Task: estimate the ML-r2SCAN shifted to the HSE06 gap result for KSrAsHO3F5 in P-1.
Answer: index of refraction at 589 nm 1.48

Q: What does ML-r2SCAN+rVV10 shifted to the HSE06 gap give for rhombohedral Rb3Ag3As2 in R-3m?
A: The index of refraction at 589 nm is 3.35.

Q: What does ML-r2SCAN+rVV10 shifted to the HSE06 gap give for triclinic C8H15N5S8 in P-1?
A: The index of refraction at 589 nm is 2.06.

Task: estimate the ML-r2SCAN+rVV10 shifted to the HSE06 gap result for trigonal Li3DyP2 in P-3m1.
Answer: index of refraction at 589 nm 3.90

Q: What does an ML model of an independent-particle absorption spectrum (r2SCAN, shifted to HSE06's gap) give for orthorhombic Ga5Ge5H5I2BrCl2 in Pmn2_1?
A: The index of refraction at 589 nm is 2.88.

Task: estimate the ML-r2SCAN+rVV10 shifted to the HSE06 gap result for Ba4SrCl10 in I4/m.
Answer: index of refraction at 589 nm 1.74

Task: estimate the ML-r2SCAN+rVV10 shifted to the HSE06 gap result for triclinic TlGeBiTe3S in P-1.
Answer: index of refraction at 589 nm 4.40

Q: What does ML-r2SCAN+U shifted to the HSE06 gap give for hexagonal Ni2Os3O8 in P6_3mc?
A: The index of refraction at 589 nm is 3.12.

Task: estimate the ML-r2SCAN shifted to the HSE06 gap result for Y4AlSbS9 in P21.
Answer: index of refraction at 589 nm 2.81

Task: estimate the ML-r2SCAN shifted to the HSE06 gap + SOC result for orthorhombic Sr5SnAs2 in Pnma.
Answer: index of refraction at 589 nm 3.40

Task: estimate the ML-r2SCAN+rVV10 shifted to the HSE06 gap result for triclinic C6H13N3O11P2Zn2 in P-1.
Answer: index of refraction at 589 nm 1.63

Task: estimate the ML-r2SCAN+rVV10 shifted to the HSE06 gap result for Li3CuV4O12 in C2.
Answer: index of refraction at 589 nm 2.86

Q: What does ML-r2SCAN+rVV10 shifted to the HSE06 gap give for tetragonal PbHfCl6 in P4_2/m?
A: The index of refraction at 589 nm is 2.02.

Q: What does ML-r2SCAN+rVV10 shifted to the HSE06 gap give for hexagonal SrLaY3Ge3O13 in P6_3?
A: The index of refraction at 589 nm is 1.89.

Q: What does ML-r2SCAN shifted to the HSE06 gap give for rhombohedral Rb2Na2GeAu2F14 in R3m?
A: The index of refraction at 589 nm is 1.51.

Task: estimate the ML-r2SCAN shifted to the HSE06 gap result for rhombohedral MgTcF6 in R-3.
Answer: index of refraction at 589 nm 1.54

Q: What does ML-r2SCAN+rVV10 shifted to the HSE06 gap give for monoclinic Ge10H14N2O4Se in P2_1?
A: The index of refraction at 589 nm is 2.12.

Task: estimate the ML-r2SCAN+U shifted to the HSE06 gap result for cubic Ba2PaWO6 in Fm-3m.
Answer: index of refraction at 589 nm 2.44

Task: estimate the ML-r2SCAN+rVV10 shifted to the HSE06 gap result for tetragonal Zn2SeS in I-42d.
Answer: index of refraction at 589 nm 2.51

Q: What does ML-r2SCAN shifted to the HSE06 gap + SOC give for tetragonal ThSeO in P4/nmm?
A: The index of refraction at 589 nm is 2.90.

Task: estimate the ML-r2SCAN shifted to the HSE06 gap + SOC result for triclinic Ba3H19C14Br3O6 in P-1.
Answer: index of refraction at 589 nm 1.76

Task: estimate the ML-r2SCAN+U+rVV10 shifted to the HSE06 gap result for monoclinic Li2Np2Mn3B12Br5 in C2/c.
Answer: index of refraction at 589 nm 2.85

Task: estimate the ML-r2SCAN+rVV10 shifted to the HSE06 gap result for SrSnF4 in P21/m.
Answer: index of refraction at 589 nm 1.75

Q: What does ML-r2SCAN+rVV10 shifted to the HSE06 gap give for triclinic C19H15IN2O in P-1?
A: The index of refraction at 589 nm is 1.99.

Q: What does ML-r2SCAN shifted to the HSE06 gap give for tetragonal Ca6GeO8 in P4_2/m?
A: The index of refraction at 589 nm is 1.83.

Q: What does ML-r2SCAN shifted to the HSE06 gap give for orthorhombic TlPdRhCl6 in Pnma?
A: The index of refraction at 589 nm is 2.36.

Task: estimate the ML-r2SCAN shifted to the HSE06 gap result for monoclinic Rb3HSe2O8 in C2/c.
Answer: index of refraction at 589 nm 1.62

Q: What does ML-r2SCAN+U shifted to the HSE06 gap give for orthorhombic MnFeCoSiO6 in Pnma?
A: The index of refraction at 589 nm is 2.15.

Q: What does ML-r2SCAN shifted to the HSE06 gap + SOC give for K3YIn2S6 in C2/m?
A: The index of refraction at 589 nm is 2.41.

Task: estimate the ML-r2SCAN shifted to the HSE06 gap result for BiO2 in P-1.
Answer: index of refraction at 589 nm 2.57

Q: What does ML-r2SCAN shifted to the HSE06 gap give for tetragonal Ba4TiB2O9 in I4/mmm?
A: The index of refraction at 589 nm is 1.95.

Q: What does ML-r2SCAN shifted to the HSE06 gap give for RbCuAl(PO4)2 in P21/c?
A: The index of refraction at 589 nm is 1.60.